ML-r²SCAN predicts that orthorhombic HfRhGa [Pnma, orthorhombic] has an imaginary part of the interband dielectric function at 0.75 eV of 44.5. ML-r²SCAN gives orthorhombic La₅Ta₃BeSi₄B₃ [Imm2, orthorhombic] an imaginary part of the interband dielectric function at 0.75 eV of 28.8. ML-r²SCAN predicts that hexagonal HfSb₄ [P6₃/mmc, hexagonal] has an imaginary part of the interband dielectric function at 0.75 eV of 41.7. ML-r²SCAN predicts that orthorhombic PtMnNi₆ [Pmm2, orthorhombic] has an imaginary part of the interband dielectric function at 0.75 eV of 53. ML-r²SCAN predicts that hexagonal Pb₂PdAl₃ [P6₃/mmc, hexagonal] has an imaginary part of the interband dielectric function at 0.75 eV of 77. ML-r²SCAN gives tetragonal Nb₅ZnSb₂ [I4/mcm, tetragonal] an imaginary part of the interband dielectric function at 0.75 eV of 54. ML-r²SCAN predicts that monoclinic TiAl₄Cu₃Pd₈ [C2, monoclinic] has an imaginary part of the interband dielectric function at 0.75 eV of 48.9. ML-r²SCAN predicts that tetragonal Sc₄MgNi₅ [P4/mmm, tetragonal] has an imaginary part of the interband dielectric function at 0.75 eV of 28.6. ML-r²SCAN gives rhombohedral Ca₄La₂Zn₃In₃ [R3m, rhombohedral] an imaginary part of the interband dielectric function at 0.75 eV of 40.9. ML-r²SCAN predicts that HfZr2ZnRh2 [P3m1] has an imaginary part of the interband dielectric function at 0.75 eV of 53. ML-r²SCAN gives orthorhombic PrPdSn [Pnma, orthorhombic] an imaginary part of the interband dielectric function at 0.75 eV of 26.7. ML-r²SCAN gives hexagonal Nb₄InSb₂S [P-6m2, hexagonal] an imaginary part of the interband dielectric function at 0.75 eV of 42.0. ML-r²SCAN predicts that Ti2IrSb [Fm-3m] has an imaginary part of the interband dielectric function at 0.75 eV of 20.5. ML-r²SCAN+rVV10 predicts that orthorhombic SbTe₅ [Cmmm, orthorhombic] has an imaginary part of the interband dielectric function at 0.75 eV of 72. ML-r²SCAN gives monoclinic ordered Hf₁.₅Zr₀.₅N [C2/m, monoclinic] an imaginary part of the interband dielectric function at 0.75 eV of 28.7. ML-r²SCAN gives tetragonal Zr₃Mn₈GaSi₄ [P4₂/mmc, tetragonal] an imaginary part of the interband dielectric function at 0.75 eV of 42.0. ML-r²SCAN predicts that orthorhombic EuRhIn₄ [Cmcm, orthorhombic] has an imaginary part of the interband dielectric function at 0.75 eV of 62. ML-r²SCAN predicts that CaYGa2 [Amm2] has an imaginary part of the interband dielectric function at 0.75 eV of 23.9. ML-r²SCAN predicts that orthorhombic Sr₂AuAl₃ [Fmmm, orthorhombic] has an imaginary part of the interband dielectric function at 0.75 eV of 32.6. ML-r²SCAN gives tetragonal Al₂In₄Ga₂FeAu₁₅ [P4/mmm, tetragonal] an imaginary part of the interband dielectric function at 0.75 eV of 79. ML-r²SCAN predicts that Nb4Co2CuGa [R-3m] has an imaginary part of the interband dielectric function at 0.75 eV of 56. ML-r²SCAN+rVV10 predicts that monoclinic Sr₂PtBi₂ [C2, monoclinic] has an imaginary part of the interband dielectric function at 0.75 eV of 18.4. ML-r²SCAN gives marcasite-type ruthenium dinitride an imaginary part of the interband dielectric function at 0.75 eV of 35.6. ML-r²SCAN gives tetragonal Mn₂Co₂IrPdGa₂ [P-4m2, tetragonal] an imaginary part of the interband dielectric function at 0.75 eV of 22.7. ML-r²SCAN+rVV10 gives tetragonal Pb₃SnS₄ [P4/mmm, tetragonal] an imaginary part of the interband dielectric function at 0.75 eV of 3.56. ML-r²SCAN predicts that tetragonal IrAl₄Ge [I4₁/amd, tetragonal] has an imaginary part of the interband dielectric function at 0.75 eV of 23.7. ML-r²SCAN predicts that monoclinic Sr₂Ag₃Al [Cm, monoclinic] has an imaginary part of the interband dielectric function at 0.75 eV of 50.5. ML-r²SCAN gives orthorhombic La₂AuPb₃ [Fmmm, orthorhombic] an imaginary part of the interband dielectric function at 0.75 eV of 35.4. ML-r²SCAN gives orthorhombic Ti₂Pt₈Si [Immm, orthorhombic] an imaginary part of the interband dielectric function at 0.75 eV of 33.6. ML-r²SCAN predicts that monoclinic Y₄PdAsS₂ [P2/m, monoclinic] has an imaginary part of the interband dielectric function at 0.75 eV of 29.1. ML-r²SCAN gives trigonal ZrSc₂TiFe₉Pb₃ [P-31m, trigonal] an imaginary part of the interband dielectric function at 0.75 eV of 47.0. ML-r²SCAN predicts that LaHfCuGa [F-43m] has an imaginary part of the interband dielectric function at 0.75 eV of 42.7.